Neural-network predictions for possibly hypothetical materials (not simulated directly)

Task: estimate the ML-r2SCAN+rVV10 result for La9Te4As3S2 [P2_1/m].
Answer: plasma frequency 2.67 eV

Q: What does ML-r2SCAN meta-GGA give for YPt2Si [Cmcm]?
A: The plasma frequency is 3.98 eV.

Q: What does ML-r2SCAN meta-GGA give for La18Mg5Al4Zn9Fe6 [Immm]?
A: The plasma frequency is 1.51 eV.

Task: estimate the ML-r2SCAN meta-GGA result for intermetallic YZrZn4 [Immm].
Answer: plasma frequency 4.11 eV

Task: estimate the ML-r2SCAN meta-GGA result for intermetallic CaScAl2Pd2 [P-3m1].
Answer: plasma frequency 4.74 eV

Q: What does ML-r2SCAN meta-GGA give for Y3Hf3In6Ru2Au2 [P-62m]?
A: The plasma frequency is 2.64 eV.

Q: What does ML-r2SCAN meta-GGA give for CoSbTe3Pd [P-4m2]?
A: The plasma frequency is 2.88 eV.

Task: estimate the ML-r2SCAN meta-GGA result for Ba16Sr3TePdPt [R3m].
Answer: plasma frequency 1.13 eV

Task: estimate the ML-r2SCAN meta-GGA result for intermetallic Zr2RhAu3Ga4 [P-4m2].
Answer: plasma frequency 3.94 eV

Q: What does ML-r2SCAN meta-GGA give for Ta4SbB2Pd2 [P-6m2]?
A: The plasma energy in r2SCAN is 3.43 eV.

Q: What does ML-r2SCAN meta-GGA give for intermetallic Ir6Zn8Ga [R-3c]?
A: The plasma frequency is 3.92 eV.

Task: estimate the ML-r2SCAN meta-GGA result for AgAu5Ge2 (silver gold germanide) [Immm].
Answer: plasma frequency 5.82 eV

Task: estimate the ML-r2SCAN meta-GGA result for intermetallic Sc6Mn2Ag [Immm].
Answer: plasma frequency 1.52 eV

Q: What does ML-r2SCAN meta-GGA give for NbPt2Cu [Pmmn]?
A: The plasma frequency is 4.06 eV.

Q: What does ML-r2SCAN meta-GGA give for intermetallic Ca2Mg2GaAg [P2/m]?
A: The plasma frequency is 4.20 eV.

Task: estimate the ML-r2SCAN meta-GGA result for intermetallic Mg4HfIn5 [P4/mmm].
Answer: plasma frequency 5.81 eV

Q: What does ML-r2SCAN meta-GGA give for intermetallic Sc2Rh5Sn [Pbam]?
A: The plasma frequency is 3.14 eV.

Q: What does ML-r2SCAN meta-GGA give for Zr3Tc7P4 (zirconium technetium phosphide) [C2/m]?
A: The plasma frequency is 2.59 eV.

Task: estimate the ML-r2SCAN meta-GGA result for Zn4CuRh5 [P4/mmm].
Answer: plasma frequency 6.43 eV

Q: What does ML-r2SCAN+rVV10 give for Ca2SnAs2 (calcium tin arsenide) [P4/mbm]?
A: The plasma frequency is 3.38 eV.

Task: estimate the ML-r2SCAN meta-GGA result for Tc4CSe2 [P-6m2].
Answer: plasma frequency 3.82 eV

Q: What does ML-r2SCAN meta-GGA give for intermetallic Sc4MgNi5 [P4/mmm]?
A: The plasma frequency is 5.36 eV.

Task: estimate the ML-r2SCAN meta-GGA result for NbW2B (niobium tungsten boride) [Pmmn].
Answer: plasma frequency 3.63 eV

Task: estimate the ML-r2SCAN+U result for Al8Bi7SbRu8O48 [P4mm].
Answer: plasma frequency 0.79 eV